Rough figures, taken from calculations and perturbed at random.

Method: approximate r²SCAN+rVV10; property: ideal work of separation; structure: cubic CdS(110) covered by hexagonal SrP(101̄0); value: 1.7 J/m2.
Method: approximate PBE0; property: metastable (−1/0) acceptor level above the valence band; structure: the fluorine–scandium complex (Fᵢ–Sc_Zr) in monoclinic ZrO₂ (remark: Sc_Zr–F_i(0) can rearrange into a lower defect; the host may rearrange around Sc_Zr–F_i(0); Sc_Zr–F_i can rearrange into a lower defect); value: 2.1 eV.
In this work, the φBp for monolayer BiOCl on TiTe2 (remark: this method failed a lab check: a barrier's change between two contacts, against spectra) at the approximate r²SCAN+rVV10 with HSE06 band edges level is about 3.65 eV.
With exchange and correlation described by approximate DFT-HSE06, the segregation energy from bulk Al₀.₂₅Ga₀.₇₅N for B in place of Al or Ga at the interface of Al0.25Ga0.75N on GaN(0001) (2.85×10¹⁴ per cm²) is 0.1 eV.
We report the approximate DFT-r2SCAN relative energy (As site in the 2nd atomic layer of In₀.₅Al₀.₅As vs. main interface site) for Bi substituting for As at the In₀.₅Al₀.₅As/In₀.₅Ga₀.₅As(001) heterointerface (incorporated dose: 1.44x10^14 at/cm2) as about 0.17 eV.
Applied to TiSi₂(010) [Cmcm] covered by TaN(112̄0) [P6̄m2], approximate r²SCAN+rVV10 gives the ideal work of separation as 3.72 J/m2.
The approximate r²SCAN+rVV10 with HSE06 band edges prediction for the band offset CBM(film) − CBM(substrate) of cubic PbS(110) covered by rhombohedral BiAlO₃(112̄0) is 1.26 eV.
Approximate HSE06 + spin-orbit coupling | In0.8125Ga0.1875As0.0625P0.9375/In0.4375Al0.5625As0.5P0.5 on InP(001) | band offset CBM(second layer) − CBM(first layer) | about 0.46 eV
For the binding energy (energy cost of separating the pair) for neutral defects for the vacancy–aluminum complex (V_C–Al_Si) in 4H-SiC, the approximate DFT-HSE06 value is 2.88 eV.
We consider the hydrogen–nitrogen complex (Hᵢ–N_O) in InGaZnO₄ (P2/m, atomically ordered alloy) (remark: N_O–H_i(+5) may not be converged), for which the approximate DFT-HSE06 metastable (+4/+5) transition level below the conduction band is 1.87 eV.
The short answer is that the approximate DFT-r2SCAN metastable (−2/−1) double acceptor level above the valence band for the magnesium–fluorine complex (Mg_Hf–F_O) in HfO₂ (Pca2₁) is 5.5 eV.
Result for the vacancy–tin complex (V_Ga–Sn_Ga) in InGaZnO₄ (P2/m, atomically ordered alloy) (remark: the host may rearrange around v_Ga(0); v_Ga can rearrange into a lower defect), approximate DFT-HSE06 level, binding energy (energy cost of separating the pair) for neutral defects: 1.63 eV.
The value we adopt for the approximate r²SCAN+rVV10 with HSE06 band edges band offset VBM(film) − VBM(substrate) of SiC(110) [F4̄3m] covered by trigonal SiO₂(101̄0) is -2.62 eV.
We report the approximate DFT-r2SCAN segregation energy from bulk In₀.₅Ga₀.₅As for Sn replacing Ga or In at the interface of In₀.₅Ga₀.₅As grown on InP(001) (incorporated dose: 1.43x10^14 at/cm2) as 0.05 eV.
